| crystal | space group | theory | estimated bandgap [eV] |
|---|---|---|---|
| triclinic intermetallic La₂Co₄TiGa₃ | P1̄ | ML-r2SCAN | 0.00 |
| tetragonal Fr₂Ac₂Zr₃O₁₀ (francium actinium zirconium oxide) | I4/mmm | ML-r2SCAN | 3.72 |
| tetragonal Au₃Zr₂YS₃O₄ | P4/mmm | ML-r²SCAN+rVV10 | 0.65 |
| cubic Mg₂PtF (magnesium platinum fluoride) | Fm3̄m | ML-r2SCAN | 0.00 |